Properties predicted by machine learning for real and hypothetical materials (not first-principles results).

compound & theory & remark & formation energy [eV/atom] \\
\hline
amorphous Se78Mg22 oxide & ML-r²SCAN & a learned potential made the glass & -1.7 \\
amorphous Sr47Si27La26 oxide & ML-r²SCAN & a learned potential made the glass & -3.3 \\
amorphous Si61Mg29La10 oxynitride with 34% N & ML-r²SCAN & a learned potential made the glass & -2.3 \\
amorphous Si55Y45 oxide & ML-r²SCAN & a learned potential made the glass & -3.3 \\